Surrogate-model predictions

compound & theory & remark & work of separation [J/m²] \\
\hline
Cd (101̄1) on top of Na (111) & ML-estimated r²SCAN+rVV10 & - & 1.05 \\
Cu(111) on Bi2O3(010) (bismite structure) & ML-estimated r²SCAN+rVV10 & this method failed a lab check: a work of adhesion's change between two substrates & 0.74 \\
Cd (0001) coating on IrO₂ (100) & ML-estimated r²SCAN+rVV10 & this method has passed no lab check, and failed one on pairs that react & 1.81 \\
P42/nmc HgI2(001) on P-4m2 CdZnTe2(100) [zincblende (110)] & ML-estimated r²SCAN+rVV10 & - & 0.21 \\
R-3m GeSb2Te4(0001) on P-3m1 BaMg2Sb2(0001) & ML-estimated r²SCAN+rVV10 & - & 0.39 \\
TaNi₂ (112) on top of CsBr (110) & ML-estimated r²SCAN+rVV10 & this method failed a lab check: work of separation & 0.84 \\
Ni (100) on top of La₂O₂Se (0001) & ML-estimated r²SCAN+rVV10 & this method failed a lab check: work of separation & 1.5 \\
DyH₂ (110) on top of CoAl (100) & ML-estimated r²SCAN+rVV10 & - & 2.97 \\
Zn (0001) coating on CaF₂ (110) & ML-estimated r²SCAN+rVV10 & this method failed a lab check: a work of adhesion's change between two substrates & 0.48 \\
P4/mmm FePt(001) on Pmc21 AlInN2(010) [wurtzite (10-10)] & ML-estimated r²SCAN+rVV10 & this method failed a lab check: work of separation & 2.73 \\
MgTe₂O₅ (001) on top of Cu₂SiS₃ (010) & ML-estimated r²SCAN+rVV10 & - & 0.68 \\
HfRu (110) on top of cubic ZnS (100) & ML-estimated r²SCAN+rVV10 & this method failed a lab check: work of separation & 2.31 \\
AlB2-type YSi₂ (112̄0) on top of CaCrO₄ (100) & ML-estimated r²SCAN+rVV10 & this method failed a lab check: work of separation & 1.1 \\
Fd-3m LaMg2(111) on P63/mmc ZrNi3(10-11) & ML-estimated r²SCAN+rVV10 & - & 3.61 \\
orthorhombic CsPbBr₃ (010) on top of AlAs (110) & ML-estimated r²SCAN+rVV10 & - & 0.55 \\
I4/mmm VNi3(001) on Cmcm ZrGe2(010) & ML-estimated r²SCAN+rVV10 & - & 3.9 \\